Estimates for ideal, clean interfaces

PtCoO2 (0001)/SrTiN2 (001); surrogate r2SCAN+rVV10 (remark: this method failed a lab check: work of separation); work of separation: 2.51 J/m²
I4/mmm Ba2PbO4(001) on Fm-3m KCl(100); surrogate r2SCAN+rVV10; work of separation: 0.77 J/m²
Ir(001) on TiSi2(111) (C49 structure); surrogate r2SCAN+rVV10 (remark: this method has passed no lab check, and failed one on pairs that react); work of separation: 4.74 J/m²
Ni2Si (101)/Pd2B (110); surrogate r2SCAN+rVV10; work of separation: 3.08 J/m²
MoSi2 (101)/RuAs2 (010); surrogate r2SCAN+rVV10 (remark: this method failed a lab check: work of separation); work of separation: 2.3 J/m²
LiAlO2 (100) with an Y (0001) overlayer; surrogate r2SCAN+rVV10 (remark: this method failed a lab check: a work of adhesion's change between two substrates); work of separation: 0.74 J/m²
Pt (110)/BiS2 (110); surrogate r2SCAN+rVV10 (remark: this method failed a lab check: work of separation); work of separation: 2.36 J/m²
Cu3Al (021)/CoGe2 (201); surrogate r2SCAN+rVV10; work of separation: 2.46 J/m²
Ta2Si (101)/Ta2C (0001); surrogate r2SCAN+rVV10; work of separation: 4.79 J/m²
Ni2Ge (001)/Cu2ZnSnS4 (001); surrogate r2SCAN+rVV10 (remark: this method failed a lab check: work of separation); work of separation: 2.09 J/m²
ZrN (100)/MgTe2 (100); surrogate r2SCAN+rVV10 (remark: this method failed a lab check: work of separation); work of separation: 0.93 J/m²
Be (0001)/SnO2 (100); surrogate r2SCAN+rVV10 (remark: this method failed a lab check: work of separation); work of separation: 2.83 J/m²
CuAu3 (110)/NbIr (110); surrogate r2SCAN+rVV10; work of separation: 3.49 J/m²
R-3 Ba2BiSbO6(11-20) on I4/m Ba2CaWO6(112); surrogate r2SCAN+rVV10; work of separation: 2.27 J/m²
LiGa (110)/AgGaTe2 (103); surrogate r2SCAN+rVV10 (remark: this method failed a lab check: work of separation); work of separation: 1.2 J/m²
Hf3AlN (021)/Tc (10-11); surrogate r2SCAN+rVV10; work of separation: 5.21 J/m²